Learned estimates of DFT results for known or invented materials (not first-principles results):

We ran ML-r2SCAN+U on V4PbW2O17 [R3] and found that its gap to the next-higher conduction band in the same spin channel is 0.03 eV.
When a-SiO2-TiO2-B2O3 (molar ratio 54:31:14.9) is calculated with ML-r2SCAN with HSE06's shift (remark: a learned potential made the glass; this method failed a lab check), the real part of the refractive index at 633 nm is 1.659.
When Ba8Li2Mo3WN14 [P1] is calculated with ML-DFT (r2SCAN), the estimated volumetric deformation potential of the energy gap is -0.96 eV.
When MnSeO4 [Cmmm] is calculated with ML-DFT (r2SCAN), the CIE L* is 51.6.
When Sm3CdCrS7 [P6_3] (at 300 K) is calculated with ML-DFT (r2SCAN), the four-phonon percentage of the total scattering rate of heat-carrying phonons is 6.3.
We ran ML-DFT (r2SCAN) on CdGa5O7F3 [Cmc2_1] and found that its longitudinal piezoelectric g constant maximised over direction is 37 mV m/N.
We ran ML-DFT (r2SCAN) on Bi3TaO7 [C222_1] and found that its k²_max (thickness-shear mode) is 0.4 %.
When La2PdZn3 [Fmmm] is calculated with ML-DFT (r2SCAN), the imaginary part of the dielectric constant due to interband transitions at 1 eV is 45.5.